Ca2MgAu4Sn3 [P-3m1] by ML-r2SCAN → formation energy -0.6 eV per atom
C5 Cu3 Fe3 Hf5 [Pca2₁] by ML-r2SCAN → formation energy -0.5 eV per atom
Ag2 Y3 Zn2 [C2/m] by ML-r2SCAN → formation energy -0.3 eV per atom
Cu1 Pt1 S7 Ti1 Y2 [P1̄] by ML-r2SCAN → formation energy -1.4 eV per atom
Au3 Sn4 [R3̄m] by ML-r2SCAN+rVV10 → formation energy -0.1 eV per atom
O8 Sn1 Zr3 [P6̄2m] by ML-r2SCAN → formation energy -3.2 eV per atom
La2HfZrP4 [P2/m] by ML-r2SCAN → formation energy -1.6 eV per atom
Al5 Mn1 S13 Y3 [I4/m] by ML-r2SCAN → formation energy -1.6 eV per atom
Ce1 Cr6 Dy2 Ru27 [P6̄c2] by ML-r2SCAN → formation energy 0.0 eV per atom
Cu1 Nb1 Ni1 O4 [R3] by ML-HSE06 → formation energy -1.8 eV per atom
ZnFe10O16 [P42/mmc] by ML-r2SCAN+U → formation energy -1.7 eV per atom
Tl2Ba5F12 [R-3m] by ML-r2SCAN+rVV10 → formation energy -3.7 eV per atom